Estimates, from a fitted model

For each compound: ML-estimated energy gap [eV]; ML-estimated mean atomic volume [Å³/atom]; ML-estimated thermal conductivity k [W/(m K)]; ML-estimated formation enthalpy [eV/atom]; ML-estimated highest Raman-active frequency [cm⁻¹]
NaTiF5 is 5.63, 14.35, 2.17, -3.43, 710
KLaNi2Cl2O3 is 2.82, 17.07, 2.74, -2.13, 650
Na3Ga3Ge7S20 is 3.21, 23.0, 1.37, -0.76, 458
TaBiS4 is 1.00, 22.6, 1.36, -0.71, 418
LaPSO (space group P4/nmm) is 1.70, 20.0, 2.68, -2.39, 621
NaAlSnSe4 is 2.33, 28.7, 1.08, -0.87, 365
Na0.9Li0.1AlS2O8 is 8.13, 11.54, 2.94, -2.13, 1303
NaLaV4O12 is 2.71, 13.88, 2.16, -2.64, 986
MnNiBi2O6 is 1.39, 11.91, 1.93, -1.47, 649
LuLa0.96Y0.04V2O8 is 3.46, 13.82, 5.3, -3.15, 899
CaTiO2.94Se0.06 is 3.09, 11.38, 3.43, -3.42, 782
Cs4CdBr6 is 4.80, 40.3, 0.391, -1.86, 153
GePSe is 1.82, 24.2, 3.87, -0.27, 420
ScAgHgS3 is 1.92, 20.9, 0.72, -0.98, 349
Gd0.95B0.05H3 is 2.51, 10.08, 4.25, -0.60, 1693
NiDy2Se4 (space group P4/ncc) is 0.78, 22.6, 1.18, -1.54, 231